Machine-learning estimates for possibly hypothetical materials (not first-principles results).

Calculations on a neutral N vacancy in Th8Ti6C7N15 (space group C2/m) with ML-r²SCAN yield a change of the net moment by a vacancy of 0.01 μB.

Calculations on La6CoSn2 (space group P-62m) with ML-r²SCAN+rVV10 yield a universal anisotropy index of 0.3.

Calculations on As$_2$Sn$_2$SrZr (space group P-3m1, #164) with ML-r²SCAN+rVV10 yield a magnetic moment of 0.00 μB per atom.

Calculations on GaIr$_4$Ti$_5$ (space group P4/mmm, #123) with ML-r²SCAN yield an absorption of a small sphere in water (400 to 700 nm) of 10 μm²/μm³.

Calculations on BCl$_3$OSr (space group P2$_1$/c, #14) with ML-r²SCAN yield an elastic constant (C44) of 15 GPa.

With ML-r²SCAN, we obtain for GaMg$_2$N$_4$P (space group Pmn2$_1$, #31) a vibrational free energy (600 K) of 15 meV/atom.

With ML-HSE, we obtain for Ba$_4$BiNO$_7$W (space group P-42m, #111) a predicted least direct gap of 2.3 eV.

With ML-r²SCAN, we obtain for VSn3Pd11Pt6 (space group Fm-3m) a lowest plasmon of 21 eV.

Calculations on PtRh$_2$Zn$_4$ (space group I4/mmm, #139) with ML-r²SCAN yield a resistivity times mean free path along best axis of 21 ×10⁻¹⁶ Ω m².

With ML-r²SCAN, we obtain for NiSiTc$_3$ (space group I4$_1$32, #214) a largest atomic moment of 0.5 μB.

Calculations on TaLa (space group R-3m) with ML-r²SCAN+rVV10 yield a wavelength (dip in reflectance) of 551 nm.

With ML-r²SCAN, we obtain for Ga$_2$Pd$_7$Sn (space group Cmmm, #65) a sunlight absorbed by an opaque piece of 37 %.

With ML-r²SCAN, we obtain for Ni$_3$ScTl$_2$ (space group P6/mmm, #191) a predicted band gap with spin-orbit coupling of 0.0 eV.

Calculations on Cmcm NiB(010) on Fm-3m SrS(100), fit 2 with ML-r²SCAN+rVV10 with HSE06 band edges (remark: this method failed a lab check) yield a hole barrier of 1.9 eV.

Calculations on Ag$_4$Ba$_6$FeMn$_4$Rh$_5$ (space group Cmcm, #63) with ML-r²SCAN yield a universal anisotropy index of 0.6.

Calculations on GaO$_4$Sr (space group C2/m, #12) with ML-r²SCAN+U shifted to the HSE06 gap yield an onset of direct absorption at 1 per μm of 4.4 eV.